Estimates for ideal, clean interfaces

Task: estimate the surrogate r2SCAN+rVV10 result for a TiSi2(001) (Cmcm)/orthorhombic Pd3Te2(010) stack.
Answer: work of separation 2.43 J/m²

Task: estimate the surrogate r2SCAN+rVV10 result for Pnma NiSi(001) on I-42m Zr3GeO8(001) (remark: this method failed a lab check: work of separation).
Answer: work of separation 1.99 J/m²

Task: estimate the surrogate r2SCAN+rVV10 result for an orthorhombic CaAg(001)/cubic ThN(100) stack.
Answer: work of separation 1.33 J/m²

Task: estimate the surrogate r2SCAN+rVV10 result for the TaN(10−11) (ε-TaN type)/Mg(0001) interface (remark: this method has passed no lab check, and failed one on pairs that react).
Answer: work of separation 2.07 J/m²

Q: What does surrogate r2SCAN+rVV10 give for a perovskite Ti3AlC(100)/bcc Na(111) stack?
A: The work of separation is 0.95 J/m².

Q: What does surrogate r2SCAN+rVV10 give for a hexagonal V2AlC(0001)/B2 HoRh(111) stack?
A: The work of separation is 4.04 J/m².

Task: estimate the surrogate r2SCAN+rVV10 result for a hexagonal Tc(0001)/rhombohedral CuAlO2(11-20) stack (remark: this method failed a lab check: work of separation).
Answer: work of separation 1.77 J/m²

Task: estimate the surrogate r2SCAN+rVV10 result for a fergusonite GdNbO4(010)/orthorhombic InSbS3(001) stack.
Answer: work of separation 0.3 J/m²

Task: estimate the surrogate r2SCAN+rVV10 result for Cmcm BaPd(111) on C2/m CuAl(10-1).
Answer: work of separation 2.19 J/m²

Task: estimate the surrogate r2SCAN+rVV10 result for I41md NbAs(001) on Fm-3m YB12(100).
Answer: work of separation 4.57 J/m²

Task: estimate the surrogate r2SCAN+rVV10 result for Pmn21 WTe2(001) on F-43m InAs(110) (remark: this method failed a lab check: work of separation).
Answer: work of separation 0.24 J/m²

Task: estimate the surrogate r2SCAN+rVV10 result for an orthorhombic V2B3(010)/tetragonal SrHCl(001) stack (remark: this method failed a lab check: work of separation).
Answer: work of separation 0.87 J/m²